HfF2 is associated with an ML-estimated coefficient of thermal expansion of 12.7 10⁻⁶/K. Dy2Hf2Te7 is associated with an ML-estimated coefficient of thermal expansion of 9.4 10⁻⁶/K. Hf2BrN is associated with an ML-estimated coefficient of thermal expansion of 9.5 10⁻⁶/K.